# Estimates from a network trained on simulations for materials that may not exist (not simulated directly)

When Na4Ag2PbBr4Cl4 [I4/mmm] is calculated with ML-HSE06, the estimated least direct gap with spin-orbit coupling is 3.27 eV. We ran ML-r2SCAN+rVV10 on a neutral Se vacancy in TaSe3 [C2/m] (Se-rich) and found that its change of net moment is 0.00 μB. When Na2LaSb4O12Cl [Immm] is calculated with ML-r2SCAN+rVV10, the net magnetic moment is 0.000 μB/atom. We ran ML-r²SCAN on the Zn-Au-Bi compound Zn4Au3Bi2 [C2/m] and found that its cohesive energy with spin-orbit coupling is 2.29 eV/atom. We ran ML-r²SCAN on a (11-1)-oriented surface of sodium barium molybdenum oxide (Na2BaMo2O8) [C2/c] (from the bulk band edges) and found that its electron affinity is 2.53 eV. We ran ML-r²SCAN on Mn10As3Se3 [P-62m] and found that its elastic constant (C44) is 27.0 GPa. When NH4TcS4 [I41/a] is calculated with ML-r2SCAN+rVV10, the elastic constant (C66) is 9.5 GPa. When dysprosium nickel phosphide (Dy2Ni12P7) [P-6] is calculated with ML-r²SCAN, the states at the Fermi level is 0.476 per eV per atom.